cubic Bi2Ir2O7 (100)/cubic MgS (100) interface, coincidence cell 2 by ML-r²SCAN+rVV10 with HSE06 band edges (remark: this method failed a lab check) => ΦBn 2.35 eV